I4PtSr (space group I4/mcm) by ML-r²SCAN shifted to the HSE06 gap -> refractive index perpendicular to the c axis at 589 nm 2.3
AlBiO3 (space group I4/m) by ML-r²SCAN shifted to the HSE06 gap -> refractive index perpendicular to the c axis at 589 nm 2.2
BaNaO4Ta (space group I4mm) by ML-r²SCAN shifted to the HSE06 gap -> refractive index perpendicular to the c axis at 589 nm 2.0
NiO24S6V3 (space group R3) by ML-r²SCAN+U shifted to the HSE06 gap -> refractive index perpendicular to the c axis at 589 nm 1.9
FeO6Sr2U (space group R3) by ML-r²SCAN+U shifted to the HSE06 gap -> refractive index perpendicular to the c axis at 589 nm 2.2
TlAlSiO4 (space group P31c) by ML-r²SCAN shifted to the HSE06 gap -> refractive index perpendicular to the c axis at 589 nm 1.8
Li4FeRh5O11 (space group P63/mmc) by ML-r²SCAN+U shifted to the HSE06 gap -> refractive index perpendicular to the c axis at 589 nm 2.7
CoF6Tl (space group P-31c) by ML-r²SCAN+U shifted to the HSE06 gap -> refractive index perpendicular to the c axis at 589 nm 1.7
As6Na2Nb2O21 (space group P6_3/m) by ML-r²SCAN shifted to the HSE06 gap -> refractive index perpendicular to the c axis at 589 nm 1.8
AgCoF6Mg (space group R3) by ML-r²SCAN+U shifted to the HSE06 gap -> refractive index perpendicular to the c axis at 589 nm 1.9
Ga5Gd3MnO14 (space group P321) by ML-r²SCAN+U shifted to the HSE06 gap -> refractive index perpendicular to the c axis at 589 nm 2.0
RaV2F12 (space group P-4m2) by ML-r²SCAN+rVV10 shifted to the HSE06 gap -> refractive index perpendicular to the c axis at 589 nm 1.7